Surrogate-model predictions

P63/mcm Zr5Al3C(10-11) on R-3m Sr2NI(10-14) was studied in estimated r2SCAN+rVV10 (remark: this method failed a lab check: work of separation), where its work of separation equals 1.58 J/m².
P-62m Yb3Si5(10-11) on I4/mmm VNi3(001) was studied in estimated r2SCAN+rVV10, where its work of separation equals 3.76 J/m².
NbIr<sub>3</sub>(110) grown on zirconium digermanide (001) was studied in estimated r2SCAN+rVV10, where its work of separation equals 4.13 J/m².
cubic lead titanate (110) grown on titanium trisulfide (001) was studied in estimated r2SCAN+rVV10, where its work of separation equals 0.34 J/m².
TbNiSb(110) grown on rhombohedral lanthanum aluminate (11-20) was studied in estimated r2SCAN+rVV10, where its work of separation equals 1.46 J/m².
Within estimated r2SCAN+rVV10, diplatinum silicide (101) grown on beryllium telluride (111)A (remark: this method failed a lab check: work of separation) is found to have a work of separation of 1.58 J/m².
Within estimated r2SCAN+rVV10, P-6m2 MoC(10-11) on P63/mmc NbSe2(0001) is found to have a work of separation of 1.73 J/m².
Within estimated r2SCAN+rVV10, Ti<sub>2</sub>AlN(0001) grown on Hf<sub>2</sub>Ge(211) is found to have a work of separation of 4.06 J/m².
Co<sub>2</sub>MnSi(110) grown on Bi<sub>2</sub>Al<sub>4</sub>O<sub>9</sub>(100) was studied in estimated r2SCAN+rVV10 (remark: this method failed a lab check: work of separation), where its work of separation equals 0.7 J/m².
Within estimated r2SCAN+rVV10, platinum digermanide (101) grown on silver(100) is found to have a work of separation of 1.95 J/m².
Within estimated r2SCAN+rVV10, Ga<sub>7</sub>Te<sub>10</sub>(01-12) grown on zinc gallate (110) is found to have a work of separation of 0.8 J/m².
Within estimated r2SCAN+rVV10, Pnnm OsP2(001) on Pbcn MgNb2O6(100) is found to have a work of separation of 1.05 J/m².